RuSb on Si(111), with segregated Zn was studied in ML-r2SCAN meta-GGA, where its interface energy equals 0.01 J/m².
Te vacancy in Mg3SnTe4 in P2/c was studied in an ML model of the study of a defect (r2SCAN+rVV10, against HSE06's band edges) (remark: further charges may be stable), where its defect's formation energy in mid-gap, under the growth that favours it equals 2.03 eV.
the ordered Hf0.5Zr0.5TiGe(114) surface in I4mm, no. 107 was studied in ML-r2SCAN meta-GGA, where its surface energy equals 2.00 J/m².
Within ML-r2SCAN+rVV10 with HSE06 band edges, Tl(0001) on LaOBr(001) (matlockite structure) is found to have an electron barrier of 1.00 eV.
crystalline Ti3Zr deposited on a-ZrO2, with 4.5 interfacial O atoms per nm² was studied in ML-r2SCAN meta-GGA (remark: a learned potential made the glass; this method failed a lab check), where its effective work function equals 3.50 eV.
CaTa4O8 in Pmmn was studied in ML-r2SCAN+U and HSE06, where its static dielectric constant equals 18.2.
Within ML-r2SCAN meta-GGA, the La-Ir compound La3Ir in Pnma, no. 62 is found to have a plasma frequency of 1.93 eV.
Within ML-r2SCAN+U, the scandium chromium oxide Sc3CrO6 in Pban, no. 50 is found to have a hole mass of 10.0 m_e.